Rough figures, taken from calculations and perturbed at random.

When Ga- or In-site Sc at the In0.25Ga0.75As-on-GaAs(001) interface (1.56 x 10^14 cm^-2) is treated with approximate r²SCAN, the interfacial segregation energy relative to bulk In0.25Ga0.75As is about 0.0 eV.
Going by approximate HSE, the interfacial segregation energy relative to bulk GaAs for Ga- or In-site Mn at the In0.25Ga0.75As-on-GaAs(001) interface (1.56 x 10^14 cm^-2) should be -0.20 eV.
Turning to Cd in place of Al or Ga at the interface of Al0.5Ga0.5As on GaAs(001) (1.56×10¹⁴ per cm²), the approximate r²SCAN interfacial segregation energy relative to bulk GaAs amounts to about -0.01 eV.
Estimated interfacial segregation energy (Ge bulk reference) for Cu_i at the GaAs/Ge(110) heterointerface (1.46 x 10^14 cm^-2) (remark: another sort of site lies lower) (approximate HSE): about 0.0 eV.
For Mg in place of Ga or In at the interface of In0.5Ga0.5As on InP(001) (1.43×10¹⁴ per cm²), the approximate r²SCAN interfacial segregation energy relative to bulk InP is -0.1 eV.
Using approximate r²SCAN, we find that the interfacial segregation energy relative to bulk In0.5Al0.5As for As- or P-site Bi at the In0.5Al0.5As-on-InP(001) interface (1.43 x 10^14 cm^-2) is -0.1 eV.
Going by approximate r²SCAN, the interfacial segregation energy relative to bulk AlAs for substitutional Te on the As site at the AlAs/GaAs(001) interface (1.56 x 10^14 cm^-2) should be -0.1 eV.
Applied to substitutional Te on the As site at the In0.25Ga0.75As/GaAs(001) interface (1.56 x 10^14 cm^-2), approximate HSE gives the interfacial segregation energy relative to bulk In0.25Ga0.75As as 0.02 eV.
[approximate r²SCAN] The interfacial segregation energy relative to bulk GaN for Sn in place of Al or Ga at the interface of Al0.25Ga0.75N on GaN(0001) (0.95×10¹⁴ per cm²) is about 0.00 eV.
What does approximate HSE give for the interfacial segregation energy (Si bulk reference) of zinc occupying Ge or Si lattice sites at the interface of Si0.5Ge0.5 on (001)-oriented silicon (1.69 x 10^14 cm^-2) (remark: the alloy is an ordered stand-in)? -0.46 eV.
If approximate HSE is used for antimony occupying Ge or Si lattice sites at the interface of Si0.5Ge0.5 on (111)-oriented silicon (1.95 x 10^14 cm^-2) (remark: the alloy is an ordered stand-in), the resulting interfacial segregation energy (Si bulk reference) is about 0.0 eV.
The approximate r²SCAN result for the interfacial segregation energy relative to bulk GaN of O in place of N at the interface of AlN on GaN(0001) (0.71×10¹⁴ per cm²) is 0.24 eV.
For a system consisting of zinc occupying Ge or Si lattice sites at the interface of Si0.75Ge0.25 on (001)-oriented silicon (1.69 x 10^14 cm^-2) (remark: the alloy is an ordered stand-in), the approximate HSE interfacial segregation energy relative to bulk Si0.75Ge0.25 is about 0.1 eV.
